Rough figures, taken from calculations and perturbed at random

[approximate r2SCAN] Ga2O3, interstitial Ag carrying total charge +1, β-phase: migration enthalpy (along [0 1 0]) = 0.85 eV
[approximate r2SCAN] AlAs, +1 state of Fe(i), zinc-blende, unpaired electrons: 3: migration barrier (in all three dimensions) = 0.45 eV